ML estimates for known or invented materials (not simulated directly).

ML-r2SCAN with hybrid band edges, after melting in r2SCAN gives amorphous Lu2O3 on Ge7Sn (remark: this method failed a lab check) a conduction band offset (barrier for electrons) of 3.0 eV.